These calculated values have been blurred a little, so none is exact

Within approximate HSE06, the carbon-carbon pair (C_O–C_O) in m-hafnium oxide (remark: C_O–C_O(+6) may not be converged; C_O–C_O(+4) has rearranged away from the named sites; a level of C_O–C_O may be missing) is found to have a (6+/4+) thermodynamic transition level below the conduction band edge of 3.81 eV. Within approximate HSE06, the vacancy-silicon pair (V_As–Si_As) in gallium arsenide is found to have a (0/2-) thermodynamic transition level above the valence band edge of 0.86 eV. Within approximate HSE06, Hf on Y's site next to Zr on Y's site in cubic Y2O3 [Ia-3] is found to have a (1+/0) thermodynamic transition level above the valence band edge of 4.95 eV. N on S's site next to P on S's site in 2H-MoS2 [P63/mmc] was studied in approximate HSE06, where its association energy (EF at the VBM, > 0 is attractive) equals 0.57 eV. Diffusion of interstitial chromium in aluminum nitride (neutral charge state) was studied in approximate r2SCAN (remark: At the highest saddle the closed shell isn't the lowest electronic state; If the spin changes on the way, to 4 unpaired electrons, the barrier in r2SCAN could be as low as 1.31 eV; If the spin changes on the way, to 4 unpaired electrons, the barrier in HSE06 could be as low as 1.23 eV; If the spin changes on the way, to 2 unpaired electrons, the barrier in r2SCAN in the smaller cell could be as low as 1.58 eV), where its (0 0 1) in-plane migration barrier equals 2.16 eV. The chlorine–vacancy pair moving on the oxygen sublattice in alumina [C2/m] (θ-phase, 1+ charge state) was studied in approximate HSE06 (remark: At the highest saddle the closed shell isn't the lowest electronic state), where its migration energy barrier along the [0 1 0] direction equals 4.72 eV. Within approximate HSE06, the nitrogen-germanium pair (N_i–Ge_Ga) in gallium nitride is found to have an association energy (EF at the VBM, > 0 is attractive) of -0.86 eV. A silicon divacancy (V_Si–V_Si) in zinc-blende Si0.5Ge0.5 (an ordered alloy) was studied in approximate HSE06 (remark: v_Si–v_Si(0) can rearrange into a lower defect; v_Si–v_Si(-2) can rearrange into a lower defect; v_Si–v_Si can rearrange into a lower defect), where its (0/2-) thermodynamic transition level above the valence band edge equals 0.58 eV. Within approximate HSE06, the vacancy-rhenium pair (V_W–Re_W) in 2H-tungsten disulfide (remark: Re_W–v_W(-3) may not be converged) is found to have a (2-/3-) thermodynamic transition level below the conduction band edge of -0.13 eV. The titanium-lithium pair (Ti_Mg–Li_Mg) in magnesium oxide was studied in approximate HSE06, where its (1+/0) thermodynamic transition level above the valence band edge equals 3.68 eV. Within approximate HSE06, the zirconium-nitrogen pair (Zr_Ga–N_O) in monoclinic gallium oxide is found to have an association energy (N_O^{1-} + Zr_Ga^{1+} → (N_O–Zr_Ga)^{0}, > 0 is attractive) of 0.68 eV. Within approximate r2SCAN, diffusion of interstitial phosphorus in zinc oxide (3+ charge state) (remark: In r2SCAN a form with the displaced host atom further from the guest, or the host further rearranged, lies up to 0.3 eV below the lowest compact form; At the lowest form or the saddle a carrier is only weakly bound, and spreads over much of the supercell) is found to have a (0 0 1) in-plane migration barrier of 1.07 eV. The tin-platinum pair (Sn_Si–Pt_Si) in silicon was studied in approximate HSE06, where its (0/1-) thermodynamic transition level below the conduction band edge equals 0.63 eV. The silicon-calcium pair (Si_Zr–Ca_Zr) in monoclinic zirconia [P21/c] was studied in approximate HSE06 (remark: the host may rearrange around Ca_Zr–Si_Zr(0)), where its (0/2-) thermodynamic transition level above the valence band edge equals 1.58 eV. Within approximate HSE06, C on P's site next to O on P's site in zinc-blende InP [F-43m] is found to have an association energy (C_P^{1-} + O_P^{1+} → (C_P–O_P)^{0}, > 0 is attractive) of 0.31 eV. Within approximate HSE06, the magnesium-fluorine pair (Mg_Si–F_C) in 4H-silicon carbide [P63mc] (remark: at or just beyond a band edge in HSE06) is found to have a (2+/1+) thermodynamic transition level above the valence band edge of -0.07 eV. Hf on In's site next to W on In's site in InGaZnO4 [P2/m] (an ordered alloy) was studied in approximate HSE06, where its association energy (Hf_In^{1+} + W_In^{2+} → (Hf_In–W_In)^{3+}, > 0 is attractive) equals -0.31 eV. Within approximate HSE06, Ti on In's site next to a vacancy of In in bixbyite In2O3 [Ia-3] (remark: the host may rearrange around Ti_In–v_In(+2); the host may rearrange around Ti_In–v_In(+1)) is found to have a (2+/1+) thermodynamic transition level above the valence band edge of 0.55 eV. Diffusion of interstitial carbon in silicon nitride [P63/m] (β-phase, 2- charge state) was studied in approximate HSE06, where its migration energy barrier along the [0 0 1] direction equals 1.64 eV. Within approximate r2SCAN, F migration by the vacancy mechanism in SiO2 [P3221] (α-quartz, on O's site, paired with a vacancy of O, charge +1) (remark: r2SCAN's barrier changed by +0.31 eV from the smaller supercell to the larger, so it may not be converged in the cell's size; The r2SCAN search in 72 sites also met a path whose top is at only about 4.1 eV; At the highest saddle the closed shell isn't the lowest electronic state) is found to have a three-dimensional migration energy of 5.1 eV. Within approximate HSE06, diffusion of interstitial silicon in zinc sulfide [F-43m] (zinc-blende, neutral charge state) (remark: At the highest saddle the closed shell isn't the lowest electronic state) is found to have a three-dimensional migration energy of 1.23 eV. Within approximate HSE06, the magnesium-carbon pair (Mg_B–C_B) in hexagonal boron nitride (remark: C_B–Mg_B(-2) has rearranged away from the named sites) is found to have an association energy (EF at the CBM, > 0 is attractive) of 0.83 eV. Within approximate HSE06, the hydrogen-carbon pair (H_i–C_N) in sinoite (disilicon dinitride oxide) (remark: C_N–H_i(-2) is lower with its parts further apart) is found to have a (0/2-) thermodynamic transition level above the valence band edge of 5.56 eV. Within approximate r2SCAN, diffusion of interstitial potassium in gallium phosphide (1+ charge state) is found to have a three-dimensional migration energy of 1.5 eV.